Provenance: each value below was estimated by a machine-learned model emulating the named method, and none was calculated or measured. Some random noise has been added.

Modelling C at an interstitial site at the junction of Co and Si(001) (remark: an idealized interface) with ML-predicted r2SCAN, one finds that the segregation energy (dopant energy at the best interface site minus that inside the semiconductor) is about -1.0 eV.
When the Zr_Ce substitutional defect and a single Ce vacancy in adjacent positions in the fluorite CeO2 lattice (remark: all defects neutral) is treated with ML-predicted HSE06, the defect-defect binding energy is 1.7 eV.
When In0.5Ga0.5As, with In and Ga in alternate (001) planes (the real alloy is mostly random) with a single Re atom replacing Ga sitting right next to a single Ga vacancy is treated with ML-predicted HSE06, the defect binding energy (pair and separate parts all uncharged, positive means bound) is about 1.0 eV.
The short answer is that the ML-predicted HSE06 pair binding energy (energy of the isolated neutral defects minus that of the neutral pair) for the nearest-neighbour configuration of a vacant Al site and the W-on-Al substitution in Al2O3 (R-3c) is about 5.66 eV.
For a system consisting of one Au atom in an interstitial position at an interface site in the Al (fcc)/Si(111) stack (remark: an idealized interface), the ML-predicted r2SCAN segregation energy (negative when the best interface site is more stable than a site inside the semiconductor) is -3.4 eV.
Q: What is the ML-predicted r2SCAN dopant segregation energy (positive if the dopant prefers the semiconductor interior to every interface site) for the Au_i defect at the interface between HfRh and Si(001) (remark: an idealized interface)? A: about -2.1 eV.
The ML-predicted r2SCAN+rVV10 value of the work of adhesion (energy per area to part the interface into relaxed surfaces, leaving the impurity where the energy is lower) for the Ir(111)-on-KCl(001) (rock salt structure) interface carrying Cl at an areal density of 11.3 nm^-2 (remark: this method failed a lab check: a work of adhesion's change between two substrates) is 0.43 J/m2.
The entry for Be at a site normally held by Ge directly beside W at a site normally held by Ge in SiGe, ordered as zinc blende (the real alloy is random) records the ML-predicted HSE06 pair binding energy (energy of the isolated neutral defects minus that of the neutral pair) as 0.3 eV.
Q: What is the ML-predicted HSE06 total binding energy (neutral cluster relative to all its separate neutral parts, positive if bound) for the vacancy-dopant cluster BAsV in Si (Fd-3m)? A: 2.5 eV.
At the ML-predicted r2SCAN level, the bulk-to-interface segregation energy for interstitial Hf in the interfacial region of NiZn/Si(001) (remark: an idealized interface) is -2.7 eV.
Applied to GaP (F-43m) containing an interstitial Au atom and one Ni atom in an interstitial position as nearest neighbours, ML-predicted HSE06 gives the pairing energy (isolated neutral defects minus neutral pair, positive if bound) as 1.4 eV.
The value we adopt for the ML-predicted r2SCAN interface segregation energy of the Ga_Si substitutional defect at an interface site in the Sc/SiGe(001) stack (remark: an idealized interface) is about -0.7 eV.
ML-predicted r2SCAN+rVV10 | the Mo(110)/Mo2N(001) (anti-anatase structure) stack with 11.1 atoms/nm² of C between the layers (remark: this method has passed no lab check, and failed one on pairs that react) | relaxed separation energy per unit area | 2.9 J/m²
